Output of a DFT surrogate for possibly hypothetical materials (not first-principles results).

Calculations on the In2LaLi5(10-14) surface (#166) with ML-r²SCAN yield a surface energy of 0.73 J/m².
Calculations on Sr24.5Te12Hf5O58.5 glass with ML-r2SCAN+rVV10 (remark: a learned potential made the glass) yield a density of 5.36 g/cm³.